Estimates for ideal, clean interfaces

formula & method & work of separation [J/m²] \\
\hline
cubic LaPd₃(100) on TiSi₂(111) [Fddd] & ML-r2SCAN+rVV10 & 3.56 \\
hexagonal Be(0001) on tetragonal Nb₅Se₄(110) & ML-r2SCAN+rVV10 & 1.39 \\